Estimated by a model fitted to DFT

| crystal | case | method | association energy (neutral pair from neutral constituents, positive means attraction) [eV] |
|---|---|---|---|
| 4H-SiC | La–O defect pair (La_{Si}–O_{i}) | estimated HSE | 1.15 |